Machine-learning estimates, not calculations

Calculations on LiCl(100) on top of Cu2ZnSnS4(100) with ML-r²SCAN+rVV10 yield a W_sep of 0.17 J/m².

With ML-r²SCAN+rVV10, we obtain for PrHg(110) on top of YFeO3(001) (remark: this method failed a lab check: work of separation) a W_sep of 2.28 J/m².

Calculations on CaHI(001) on top of SiC2N4(100) with ML-r²SCAN+rVV10 yield a W_sep of 0.38 J/m².

Calculations on ZrSi(001) on top of Bi2Ru2O7(110) with ML-r²SCAN+rVV10 yield a W_sep of 3.84 J/m².

With ML-r²SCAN+rVV10, we obtain for In4Se3(010) on top of BiSe2(100) a W_sep of 0.56 J/m².

With ML-r²SCAN+rVV10, we obtain for C-type Pr2O3(110) on top of Cu3VS4(110) a W_sep of 1.31 J/m².

Calculations on Fe3C(110) on top of ScSe(100) with ML-r²SCAN+rVV10 yield a W_sep of 2.12 J/m².

With ML-r²SCAN+rVV10, we obtain for P63/mmc InGaO3(11-20) on Pnnm FeAs2(101) a W_sep of 1.49 J/m².

With ML-r²SCAN+rVV10, we obtain for Ir2P(110) on top of YNi2(110) a W_sep of 4.31 J/m².

Calculations on Mg4Ta2O9(0001) on top of cubic C(111) with ML-r²SCAN+rVV10 yield a W_sep of 0.12 J/m².

With ML-r²SCAN+rVV10, we obtain for Gd2Ti2O7(100) on top of Ba3SiO5(001) a W_sep of 1.56 J/m².

With ML-r²SCAN+rVV10, we obtain for 6H SiC(10-10) on top of AlGaN2(010) [wurtzite (10-10)] a W_sep of 4.29 J/m².

Calculations on Nb3Au(100) on top of bcc W(110) with ML-r²SCAN+rVV10 yield a W_sep of 5.11 J/m².

With ML-r²SCAN+rVV10, we obtain for TaNi2(001) on top of TiB(001) a W_sep of 5.32 J/m².

Calculations on Ho2O2Se(01-11) on top of BaCu2S2(001) with ML-r²SCAN+rVV10 yield a W_sep of 1 J/m².

With ML-r²SCAN+rVV10, we obtain for YSe(100) on top of Mo2GaC(0001) a W_sep of 2.23 J/m².